Machine-learning estimates, not calculations

3C-SiC, Ag on C's site next to Ag on Si's site by estimated HSE06 (remark: shallow levels aren't counted) => transition level above valence band (+2/+1) 0.13 eV